## In0.25Al0.25Ga0.5Sb/Al0.6875Ga0.3125P0.125Sb0.875 on GaSb(001)
ML-HSE06+SOC results
remark: this method failed a lab check
valence-band offset (first layer minus the second layer): 0.34 eV